Neural-network predictions for known or invented materials (not simulated directly)

At the ML-r2SCAN+rVV10 level, the (111) face of Zr₄Cd₂N (space group Fd3̄m) shows a surface energy of 1.70 J/m². According to ML-r2SCAN+rVV10, amorphous In₀.₅₃Al₀.₄₇O₁.₅ (remark: a learned potential made the glass) has a density of 5.30 g/cm³. According to ML-PBEsol, Ca₄Co₇Ge₆ (space group Im3̄m) has a resistivity at 300 K of 67 μΩ cm. At the ML-r²SCAN level, CrZr₇O₁₆ (space group P1) shows an electronic permittivity by r2SCAN of 5.57. According to ML-r²SCAN, the a-SiO₂/a-HfO₂ interface with Gd–Mo oxide interlayer (cation ratio 50:50) (remark: a learned potential made the glass; this method failed a lab check; the HfO2 is largely crystalline) has a threshold shift of -0.275 V. At the ML-r²SCAN level, LaPd₆Si₂ (space group Pmmm) shows a formation energy of -0.77 eV per atom. At the ML-r2SCAN+D3 level, amorphous Ga₂₀Ge₂₈S₅₂ (remark: a learned potential made the glass) shows a formation energy of -0.38 eV/atom. At the ML-PBEsol level, Zr₄Mn₄WN₇ (space group I4/m) shows a resistivity at 300 K of 80 μΩ cm. According to ML-HSE06 on a learned potential's paths, diffusion of interstitial tantalum in AlTaO₄ (space group C2/m) (ion charge: 3, path: the easiest) has a migration barrier of 1.44 eV. According to ML-r²SCAN, NpTiAlZn₂CrRh₄ (space group P1) has a shear modulus of 59 GPa. According to ML-r²SCAN, the (110) surface of Ce2IrIn8 (space group P4/mmm) has a surface energy of 0.98 J/m². According to ML-r2SCAN with HSE06's shift, amorphous Al₀.₃₈Ge₀.₃₁Y₀.₃₁OxNy (N/(N+O) = 0.46) (remark: a learned potential made the glass; this method failed a lab check) has a predicted Tauc gap of 3.87 eV.